Crystal & Symmetry & Theory & Optical polarizability [Å³ per formula unit] \\
\hline
RbV(CO$_3$)F$_2$ & Pbcm & ML-HSE06 hybrid DFT & 9.2 \\